Estimated by a model fitted to DFT

According to ML-estimated HSE06 hybrid DFT, a Ge-on-Hf substitution complexed with an In-on-Zr substitution in monoclinic ordered Hf0.5Zr0.5O2 (space group #7) (chemically ordered alloy) (remark: shallow levels aren't counted) has a transition level ε(-/3-) measured from the VBM of 4.36 eV.
At the surrogate HSE06 hybrid DFT level, an As-on-In substitution complexed with O on the Zn site in monoclinic indium gallium zinc oxide (InGaZnO4) (space group #10) (chemically ordered alloy) shows a complex binding energy for (As_{In}–O_{Zn})′ formed from As_{In}^× + O_{Zn}′ (positive if bound) of 1.16 eV.
According to ML-predicted HSE06 hybrid DFT, a Sb-on-Sc substitution complexed with a Ti-on-Sc substitution in cubic scandium sesquioxide has a complex binding energy for (Sb_{Sc}–Ti_{Sc})^• formed from Sb_{Sc}^× + Ti_{Sc}^• (positive if bound) of 0.25 eV.
At the ML-HSE06 hybrid DFT level, Sc on Si's site next to a vacancy of O in alpha-quartz SiO2 (space group P3221) shows a complex binding energy for Fermi level at the conduction band minimum (positive if bound) of 0.36 eV.